Estimates for ideal, clean interfaces

Within ML-r2SCAN+rVV10, a hexagonal MoC(10-11)/hexagonal CdSe(11-20) stack (remark: this method failed a lab check: work of separation) is found to have a work of separation per unit area of 1.58 J/m^2.
Within ML-r2SCAN+rVV10, a D019 Ti3Al(10-10)/hexagonal Co(10-11) stack is found to have a work of separation per unit area of 4.76 J/m^2.
Within ML-r2SCAN+rVV10, Y(0001) on a KCl(110) substrate (remark: this method failed a lab check: a work of adhesion's change between two substrates) is found to have an interface separation energy of 0.7 J/m^2.
Within ML-r2SCAN+rVV10, a cubic TbHg(100)/cubic AlAs(100) stack (remark: this method failed a lab check: work of separation) is found to have a work of separation per unit area of 2.75 J/m^2.
Within ML-r2SCAN+rVV10, a hexagonal Be(10-10)/orthorhombic Sr2PdO3(001) stack (remark: this method failed a lab check: work of separation) is found to have a work of separation per unit area of 1.91 J/m^2.
Within ML-r2SCAN+rVV10, a face-centered cubic Al(111)/tetragonal CoPt(100) stack is found to have a work of separation per unit area of 4.41 J/m^2.
I-4 Ni3P(110) on R3m GeTe(11-20) was studied in ML-r2SCAN+rVV10 (remark: this method failed a lab check: work of separation), where its work of separation per unit area equals 1.48 J/m^2.
a rhombohedral NaRhO2(0001)/tetragonal InGaP2(112) [zincblende (110)] stack was studied in ML-r2SCAN+rVV10, where its work of separation per unit area equals 0.6 J/m^2.